These calculated values have been blurred a little, so none is exact.

The entry for a Ti-on-Si substitution paired with a Ge-on-Si substitution in beta-Si3N4 (remark: Ge_Si–Ti_Si(-3) has rearranged away from the named sites; some electrons of Ge_Si–Ti_Si(-3) may be the host's own) records the approximate DFT-HSE06 transition level above valence band (-1/-3) as about 4.36 eV.
For a W-on-Hf substitution paired with a Mg-on-Hf substitution in ordered Hf0.5Zr0.5O2 (Pc, No. 7, chemically ordered alloy), we find the approximate DFT-HSE06 transition level above valence band (+1/0) to be about 0.9 eV.
The approximate DFT-HSE06 functional places the transition level above valence band (0/-1) for a Ti-on-Hf substitution paired with an Al-on-Hf substitution in HfO2 (Pca21, No. 29) at about 0.8 eV.
Q: What is the approximate DFT-HSE06 transition level above valence band (-1/-2) for substitutional Ga paired with substitutional Ga in Ge (remark: Ga_Ge–Ga_Ge(-1) may not be converged)? A: about 0.57 eV.
System: a Mg-on-Sn substitution in rutile SnO2 (remark: the host may rearrange around Mg_Sn(+1)); functional: approximate DFT-HSE06; transition level above valence band (+1/0): 0.75 eV.
This section concerns a Zr-on-Hf substitution paired with a Ta-on-Hf substitution in monoclinic HfO2, whose transition level above valence band (0/-1) in approximate DFT-r2SCAN is 4.43 eV.
The approximate DFT-HSE06 result for the transition level above valence band (-1/-2) of a Ta-on-Hf substitution paired with a La-on-Hf substitution in monoclinic HfO2 is 5.06 eV.
Result for a sulfur divacancy in 2H-MoS2 (P63/mmc, No. 194), approximate DFT-HSE06 level, transition level above valence band (0/-1): about 0.6 eV.
The transition level above valence band (+2/+1) obtained with approximate DFT-r2SCAN for a Mg-on-Si substitution paired with a Ge-on-Si substitution in α-quartz SiO2 (P3221, No. 154) (remark: the host may rearrange around Ge_Si–Mg_Si(+2); the host may rearrange around Ge_Si–Mg_Si(+1)) is -0.45 eV.
Using approximate DFT-HSE06, we find that the transition level above valence band (+1/-1) for substitutional Si paired with substitutional P in C (Fd-3m, No. 227) is 4.91 eV.
Evaluating the transition level above valence band (+2/0) for interstitial F paired with a Cl-on-O substitution in monoclinic ZrO2 (P21/c, No. 14) with approximate DFT-HSE06 gives 1.5 eV.
At the approximate PBE0 level, the transition level above valence band (+1/0) for interstitial N paired with a Ge-on-Al substitution in AlN is 2.50 eV.
For an O-site vacancy paired with a N-on-O substitution in HfO2 (Pca21, No. 29) (remark: a level of N_O–v_O may be missing), the transition level above valence band (+1/0) at the approximate PBE0 level of theory is 4.4 eV.
Within approximate DFT-HSE06, the transition level above valence band (0/-2) for substitutional S paired with substitutional Pt in Si comes to about 1.26 eV.
With approximate DFT-HSE06, the transition level above valence band (-1/-2) for Li on Mg's site next to Li on Mg's site in MgO (Fm-3m) is about 0.51 eV.
We consider a Sn-on-Si substitution paired with a C-on-O substitution in alpha-quartz SiO2 (P3221, No. 154) (remark: C_O–Sn_Si(+2) may not be converged; the host may rearrange around C_O–Sn_Si(+2)), for which the approximate DFT-r2SCAN transition level above valence band (+2/0) is 2.85 eV.
Question: For a germanium divacancy in zinc-blende Si0.5Ge0.5 (F-43m, No. 216, chemically ordered alloy) (remark: v_Ge–v_Ge(0) can rearrange into a lower defect; v_Ge–v_Ge(-1) can rearrange into a lower defect), what is the transition level above valence band (0/-1) in approximate DFT-r2SCAN? Answer: about 0.1 eV.
